# ML estimates for possibly hypothetical materials

| crystal | space group | method | ε(0) |
|---|---|---|---|
| Ba2VN3 | C2/c | ML-DFT-r2SCAN | 21.1 |
| Li5O25SiTa5Zr4 | P1, no. 1 | ML-DFT-r2SCAN | 27.8 |
| LiO5PSn | Pnma, no. 62 | ML-r2SCAN+U and HSE06 | 8.5 |
| AgK2Sb | Cmcm, no. 63 | ML-r2SCAN and r2SCAN+rVV10 | 10.2 |
| YSbI6 | C2 | ML-r2SCAN+rVV10 | 10.7 |
| Al3Am2Fe3O12 | R-3, no. 148 | ML-DFT-r2SCAN | 19.7 |
| GeO2Se4Sn2 | P21, no. 4 | ML-r2SCAN and r2SCAN+rVV10 | 8.8 |
| BaIrO6Te | P312, no. 149 | ML-r2SCAN and HSE06 | 9.8 |